| Crystal | Space group | Case | Method | Result |
|---|---|---|---|---|
| CoY2S4 | I-4 | - | ML-r²SCAN | vibrational free energy (200 K) 17.3 meV/atom |
| Be8SiC5 | P-4m2 | temperature: 300 K | ML-r²SCAN | median free path (heat carriers) 43 nm |
| Cs4BrCl3 | Pmmm | - | ML-r²SCAN+rVV10 shifted to the HSE06 gap | birefringence at long wavelengths 0.0013 |
| KCoCrSe3 | P2_1/m | - | ML-r²SCAN | vibrational free energy (200 K) 2.2 meV/atom |